Task: estimate the ML-r²SCAN with HSE06 band edges result for AlGaN2(0001) contacted by Pd2Ga (remark: this method failed a lab check).
Answer: n-type Schottky barrier height 1.8 eV

Task: estimate the ML-r²SCAN with hybrid band edges result for Be2Tm2O5 on a 4H-SiC substrate (remark: a learned potential made the glass; this method failed a lab check; 4f levels left out).
Answer: conduction-band offset ΔE_c (insulator relative to the semiconductor) 0.9 eV

Task: estimate the ML-r²SCAN+rVV10 result for AgAlSeTe in I2_12_12_1.
Answer: average electron effective mass 0.17 mₑ

Q: What does ML-r2SCAN meta-GGA give for the (100) surface of Ca2Al6O11 in P42/mnm (from the bulk band edges)?
A: The ionization energy is 5.9 eV.

Q: What does ML-r²SCAN with HSE06's shift give for glassy In–Ge–Te (7 at.% In, 5 at.% Ge and 88 at.% Te) (remark: a learned potential made the glass; this method failed a lab check)?
A: The estimated E_g (Tauc) is 0.6 eV.

Task: estimate the ML-r²SCAN with HSE06's shift result for amorphous Si65Ba25Ge10 oxide (remark: a learned potential made the glass; this method failed a lab check).
Answer: estimated E_g (Tauc) 5.9 eV

Task: estimate the ML-r²SCAN+rVV10 result for the (01-12) facet of Mg3SeTe2 in P-3m1.
Answer: ionization energy 4.9 eV

Task: estimate the ML-r2SCAN meta-GGA result for LaRuRhP2 in P4/n.
Answer: shear modulus G 70 GPa